# Approximate values from a learned model for real and hypothetical materials (not calculations)

We ran ML-r²SCAN on Y2Au [Pnma] and found that its incompressibility is 68 GPa.